Calculated results with some random noise added

Within approximate r2SCAN, vacancy-mediated N diffusion in SiC (P63mc) (4H, on C's site, paired with a vacancy of C, charge +2, unpaired electrons: 1) is found to have a kinetic barrier to long-range diffusion (within the (0 0 1) plane) of 4.69 eV.
The Ge_Si-C_i pair in diamond cubic Si (Fd-3m) was studied in approximate HSE06, where its binding energy of the 0 complex equals 0.11 eV.
Within approximate HSE06, the Al_C substitutional defect immediately neighbouring an interstitial C atom in diamond is found to have a fixed-charge binding energy (q = -1) of 1.38 eV.
Within approximate HSE06, F on the O site next to a Li_Zn substitution in crystalline InGaZnO4, with Ga and Zn ordered in rows is found to have a binding energy (positive if they attract) (F_O(+1) + Li_Zn(+1) → F_O–Li_Zn(+2)) of 0.12 eV.
La on Zr's site next to Sc on Zr's site in monoclinic ZrO2 (P21/c) was studied in approximate HSE06, where its binding energy (positive if they attract) (Fermi level at the conduction band's bottom) equals -0.68 eV.
A C atom occupying an O site paired with Mo substituting for In in bixbyite In2O3 was studied in approximate HSE06 (remark: C_O–Mo_In(+6) has rearranged away from the named sites; C_O–Mo_In(+6) may not be converged; the host may rearrange around C_O–Mo_In(+6); the host may rearrange around C_O(+4); a level of C_O–Mo_In may be missing), where its energy gain upon C_O(+4) + Mo_In(+2) → C_O–Mo_In(+6) equals -2.27 eV.
Mg on Hf's site next to Sr on Hf's site in HfZrO4 (Pc) (an ordered alloy) was studied in approximate HSE06 (remark: the host may rearrange around Mg_Hf(0)), where its E_B (neutral) equals 1.1 eV.
The Ge_Al-V_N pair in wurtzite AlN (P63mc) was studied in approximate HSE06 (remark: Ge_Al–v_N(-4) may not be converged), where its equilibrium binding energy at the conduction band's bottom equals 3.58 eV.
Within approximate HSE06, Al on Si's site next to Ge on Si's site in α-quartz SiO2 (P3221) is found to have an energy released by the reaction Al_Si(0) + Ge_Si(0) → Al_Si–Ge_Si(0) of -0.16 eV.
Within approximate HSE06, substitutional Zr on the Al site as a nearest neighbour of the Ca-on-Al substitution in α-Al2O3 is found to have a location of ε(-1/-2) above the valence band edge of 7.84 eV.
Mg on the B site in BN (F-43m) was studied in approximate HSE06, where its transition level below conduction band (+1/0) equals 5.44 eV.
One Ca atom in place of a host La atom as a nearest neighbour of one Mg atom in place of a host Al atom in rhombohedral LaAlO3 (R-3c) was studied in approximate HSE06 (remark: the host may rearrange around Ca_La–Mg_Al(+2); the host may rearrange around Ca_La–Mg_Al(+1)), where its transition level above valence band (+2/+1) equals 0.35 eV.
Within approximate HSE06, the Cu_Ga-S_As complex in cubic GaAs is found to have a binding energy at E_F = the valence band's top of 0.84 eV.
Mg migration by the interstitial mechanism in HfO2 (Pca21) (polar orthorhombic, charge +2) was studied in approximate HSE06, where its rate-limiting migration barrier (along [0 0 1]) equals 2.39 eV.
Within approximate HSE06, a complex of an Y_Ca substitution and a missing Ca atom in fluorite CaF2 is found to have a stabilization energy of the pair in Y_Ca(+1) + v_Ca(-2) → Y_Ca–v_Ca(-1) of 0.64 eV.
The N_O substitutional defect as a nearest neighbour of a single F atom replacing O in quartz-type GeO2 was studied in approximate HSE06 (remark: the host may rearrange around F_O–N_O(+3); F_O–N_O(+3) may not be converged; the host may rearrange around N_O(+2)), where its binding energy associated with F_O(+1) + N_O(+2) → F_O–N_O(+3) equals -0.8 eV.
Se at a S site paired with a V_S vacancy in bulk 2H-MoS2 was studied in approximate HSE06 (remark: Se_S–v_S(-1) has its parts in two layers; at or just beyond a band edge in HSE06), where its ε(-1/-2) measured down from the conduction band edge equals -0.02 eV.
P occupying one In site in the first coordination shell of substitutional Si on the In site in zinc-blende InP was studied in approximate HSE06, where its binding energy (positive if they attract) (P_In(0) + Si_In(+1) → P_In–Si_In(+1)) equals 0.62 eV.
Within approximate HSE06, the nearest-neighbour configuration of As at a site normally held by B and a vacancy left by a missing B atom in cubic BAs is found to have a ε(0/-1) measured down from the conduction band edge of 1.16 eV.
Within approximate HSE06, Cl at an O site beside C on the O site in β-Ga2O3 (remark: C_O–Cl_O(+5) may not be converged; the host may rearrange around C_O–Cl_O(+5)) is found to have a (+5/+1) level measured from the valence band maximum of 1.73 eV.
Within approximate HSE06, a vacancy on the O site paired with the Si vacancy in Si2N2O (Cmc21) (remark: v_O–v_Si(-3) may not be converged) is found to have a -2/-3 ionization level above the VBM of 3.93 eV.
Diffusing Au interstitials in the -1 charge state in ZnTe (F-43m) (zinc-blende) was studied in approximate r2SCAN, where its diffusion barrier (in all three dimensions) equals 0.8 eV.
A nearest-neighbor pair of Ca substituting for Ga and Ca in place of one Ga atom in wurtzite GaN was studied in approximate HSE06, where its transition level above valence band (-1/-2) equals 1.51 eV.
Within approximate HSE06, Hf on Y's site next to Zr on Y's site in bixbyite Y2O3 is found to have a +1/0 level, VBM-referenced of 4.62 eV.